Wherever a method is named below, the value is a machine-learned estimate of what it would give, not a calculation or measurement. Some random noise has been added.

Note on Sr-ended SrHfO3 (101) covered first with 1/4 ML of oxygen and then with Mo (110) (remark: not checked against measurements): relaxed work of separation with surrogate r2SCAN is 0.6 J/m².
At the surrogate HSE06 level, the Eb (energy cost of separating the pair) for neutral pair from neutral constituents for the copper–arsenic complex (Cu_i–As_Ge) in zinc-blende Si0.5Ge0.5 (F-43m, alloy with ordered site occupancy) is -0.03 eV.
Entry for an added tantalum atom on top of the layer adjacent to one niobium atom adsorbed on the sheet in single-layer MoTe2: surrogate HSE06 neutral binding energy (referenced to the two isolated neutral defects, positive if pairing is favoured) = about 0.6 eV.
Within the surrogate HSE06 approximation, the interstitial detachment energy (cost of moving the added interstitial far from the cluster, all species neutral) for diamond cubic elemental silicon (Fd3̄m, cubic) containing molybdenum at an interstitial site attached to the InV cluster takes the value 2.0 eV.
The interfacial work of separation obtained with surrogate r2SCAN+rVV10 for Sr-ended SrHfO3 (101) covered first with a sheet density of 1.2e15 aluminum atoms per cm² and then with Pd (001) (remark: this method failed a lab check: a work of adhesion's change between two substrates) is about 1.5 J/m².
Surrogate r2SCAN segregation energy (minimum dopant energy over interface sites minus its energy within the semiconductor) for the Zr2Rh/Ge (111) heterointerface hosting an interstitial palladium atom (remark: an idealized interface): about -2.3 eV.
For reference, the surrogate HSE06 total binding energy (energy released on assembling the neutral cluster from isolated neutral defects) for a cluster of one S and two Bi substituted next to a vacancy in diamond cubic Si (Fd-3m, No. 227) is 6.5 eV.
Based on surrogate r2SCAN, the interfacial segregation energy (energy at the preferred interface site, taking the semiconductor interior as zero) for antimony on a host lattice site at the buried interface of K-covered SiGe (110) (remark: an idealized interface) is estimated at -1.4 eV.
Note that the surrogate HSE06 pairing energy (neutral pair from neutral constituents, positive = bound) for a tellurium–sulfur defect pair (Te_S–S_i) in zinc blende ZnS is 0.5 eV.
Turning to a Sc-on-Ge substitution complexed with the Mn interstitial (Sc_Ge–Mn_i) in zinc blende Si0.5Ge0.5 (long-range-ordered alloy), the surrogate HSE06 binding energy of the complex for neutral pair from neutral constituents (positive if bound) amounts to 1.76 eV.
In this work, the complex binding energy for neutral pair from neutral constituents (positive if bound) for the C-H pair (Cᵢ–Hᵢ) in cubic Cu₂O (Pn3̄m) at the surrogate HSE06 level is about 1.56 eV.
Note that the surrogate r2SCAN segregation energy (final minus initial energy as the dopant leaves the semiconductor interior for the best interface site) for one scandium atom in an interstitial position at the interface between ScCo and Si (110) (remark: an idealized interface) is -2.52 eV.
Note on the Zn–Ta complex (Zn_Si–Taᵢ) in Si (elemental silicon): binding energy Eb for neutral defects (isolated defects minus complex) with surrogate HSE06 is 2.4 eV.
Based on surrogate HSE06, the binding energy (positive if they attract) (between neutral defects) for Re on Ge's site next to interstitial Fe in zinc-blende SiGe (F-43m, an ordered alloy) is estimated at 2.1 eV.
Based on surrogate r2SCAN+rVV10, the work of separation for Nb (110) on Nb2O5 (111) with carbon at a dose of 7.9e14 cm^-2 where the two meet (remark: this method failed a lab check: a work of adhesion's change between two substrates) is estimated at 2.0 J/m².
For Bi on O's site next to Sb on O's site in β-Ga2O3 (C2/m), surrogate HSE06 gives the binding energy (positive if they attract) (between neutral defects) as -0.3 eV.
Entry for the $\mathrm{C_{S}}$–$\mathrm{In_{Zn}}$ complex in cubic zinc(II) sulfide: surrogate HSE06 binding energy for neutral defects (positive = bound) = 3.6 eV.
System: Cl on O's site next to interstitial Nb in ceria (CeO2) (Fm-3m); functional: surrogate HSE06; binding energy (positive if bound) for neutral pair from neutral constituents: about 0.0 eV.
